Estimated by a model fitted to DFT

When gold in place of one silicon atom beside an Ag_Si substitution in silicon is calculated with ML-HSE06, the binding energy of the neutral pair is 1.72 eV.

When sodium on the hafnium site beside lutetium on the hafnium site in monoclinic HfO2 [P21/c] is calculated with ML-HSE06, the binding energy, neutral complex from neutral partners is 0.88 eV.

When a nearest-neighbor pair of substitutional beryllium on the zinc sublattice and arsenic in place of one oxygen atom in wurtzite ZnO [P63mc] is calculated with estimated HSE06 (remark: shallow levels aren't counted), the thermodynamic +1/0 level above the valence band is 1.08 eV.

We ran estimated HSE06 on the Be_Si-P_N complex in β-Si3N4 and found that its binding energy (positive if they attract) (Be_Si(-2) + P_N(0) → Be_Si–P_N(-2)) is 0.38 eV.

We ran ML-predicted HSE06 on sulfur in place of one nitrogen atom next to a gallium vacancy in wurtzite GaN (remark: shallow levels aren't counted) and found that its +1/0 level, VBM-referenced is 1.01 eV.

When Be on the Al sublattice directly beside Mg on the Al sublattice in α-Al2O3 is calculated with ML-HSE06 (remark: shallow levels aren't counted), the +2/+1 charge-state transition energy above the VBM is 0.12 eV.

We ran ML-predicted DFT-HSE06 on a Hf-on-Zr substitution next to vanadium in an interstitial position in monoclinic ZrO2 [P2_1/c, no. 14] (remark: shallow levels aren't counted) and found that its transition level above valence band (-1/-2) is 5.15 eV.

We ran ML-predicted r2SCAN on Zr_int^+4 in GaP (zinc-blende) and found that its migration enthalpy is 2.22 eV.

When interstitial Na paired with an O interstitial in α-quartz SiO2 is calculated with ML-estimated HSE06, the binding energy with pair and constituents neutral is 4.86 eV.

We ran ML-estimated HSE06 on the 1NN complex of one F atom in place of a host N atom with Re on the B sublattice in h-BN [P63/mmc] and found that its complex binding energy, F_N(+1) + Re_B(+1) → F_N–Re_B(+2) is 1.28 eV.

When Al migration by the interstitial mechanism in ZnSe [F-43m] (zinc-blende, charge -1) is calculated with ML-r2SCAN, the diffusion barrier is 0.98 eV.

When interstitially diffusing P in the -1 charge state in BeO [P63mc] (wurtzite) is calculated with ML-estimated HSE06, the energy barrier for diffusion (excluding formation) is 1.52 eV.

We ran ML-HSE06 on an interstitial F atom paired with an interstitial Co atom at nearest-neighbour distance in diamond-cubic Ge and found that its binding energy for Co_i(+1) + F_i(-1) → Co_i–F_i(0) is 0.52 eV.

We ran ML-estimated r2SCAN on the interstitial Be atom, q = 0 in zinc-blende InP and found that its kinetic barrier to long-range diffusion is 1.01 eV.

When the Si_O substitutional defect with a single N atom replacing O as its nearest neighbour in cassiterite (SnO2) is calculated with estimated HSE06, the binding energy (positive if they attract) (N_O(0) + Si_O(+1) → N_O–Si_O(+1)) is 2.42 eV.

When Na at a site normally held by Mg with Ge at a site normally held by Mg as its nearest neighbour in rock-salt MgO is calculated with surrogate HSE06 (remark: shallow levels aren't counted), the transition level above valence band (-1/-2) is 6.5 eV.

We ran estimated HSE06 on substitutional Br on the N sublattice next to Hf substituting for Al in wurtzite AlN and found that its binding energy associated with Br_N(0) + Hf_Al(-1) → Br_N–Hf_Al(-1) is 1.26 eV.

When sulfur migration by the interstitial mechanism in LaAlO3 [R-3c] (rhombohedral, charge +2) is calculated with ML-HSE06, the hopping barrier for long-range diffusion is 1.58 eV.

We ran estimated HSE06 on the Cr interstitial with one Cl atom in place of a host Se atom as its nearest neighbour in 2H-WSe2 [P63/mmc] (remark: shallow levels aren't counted) and found that its ε(+2/+1) above the valence band maximum is 0.52 eV.

When the 1NN complex of a single Mo atom replacing Ga with substitutional Na on the Ga site in β-Ga2O3 is calculated with estimated HSE06 (remark: shallow levels aren't counted), the E_C − ε(+2/+1) is 3.47 eV.

When Cl on C's site next to N on Si's site in 4H-SiC [P63mc] is calculated with ML-predicted HSE06, the charge-conserving binding energy for Cl_C(0) + N_Si(0) → Cl_C–N_Si(0) is 3.48 eV.

We ran estimated HSE06 on P on the S site next to Sb in place of one Mo atom in 2H-MoS2 [P63/mmc] (remark: shallow levels aren't counted) and found that its transition level above valence band (-1/-2) is 0.46 eV.

We ran surrogate r2SCAN on Hf migration by the interstitial mechanism in CaF2 [Fm-3m] (fluorite-type, charge +4) and found that its long-range migration barrier is 3.02 eV.

We ran surrogate HSE06 on interstitial C atoms, q = -2 in SiGe [F-43m] (ordered zinc-blende) and found that its hopping barrier for long-range diffusion is 0.84 eV.

We ran ML-estimated HSE06 on the 1NN complex of the P_O substitutional defect with substitutional Sn on the In site in InGaZnO4 [P2/m] (an ordered alloy) and found that its complex binding energy, P_O(+5) + Sn_In(+1) → P_O–Sn_In(+6) is -1.45 eV.

We ran surrogate HSE06 on one Cu atom in an interstitial position paired with Cl at an interstitial site at nearest-neighbour distance in diamond and found that its binding energy of the neutral pair is 2.4 eV.

When diffusing Au interstitials carrying total charge +1 in GaSb [F-43m] (zinc-blende) is calculated with ML-predicted HSE06, the hopping barrier for long-range diffusion is 0.31 eV.

We ran ML-estimated r2SCAN on migration of interstitial tin in Sc2O3 [Ia-3] (bixbyite, charge +2) and found that its long-range migration barrier is 1.67 eV.

We ran ML-estimated HSE06 on scandium replacing a lanthanum atom paired with a Si_La substitution in A-type La2O3 and found that its binding energy (positive if they attract) (between neutral defects) is 0.16 eV.

We ran ML-estimated HSE06 on the Si_S-Ti_W pair in 2H-WS2 (remark: shallow levels aren't counted) and found that its position of the -1/-2 level above the VBM is 0.99 eV.